Surrogate-model predictions

Calculations on a C–Fe defect pair (C_O–Fe_Hf) in polar orthorhombic HfO2 in Pca21, No. 29 with surrogate HSE (remark: shallow levels aren't counted) yield an acceptor ionization energy (0/-) of 3.65 eV. With estimated HSE, we obtain for a Be–Re defect pair (Be_Si–Re_C) in 4H-SiC in P63mc, No. 186 a complex binding energy (EF = Ev + Eg/2, energy cost of separating the pair) of 3.7 eV.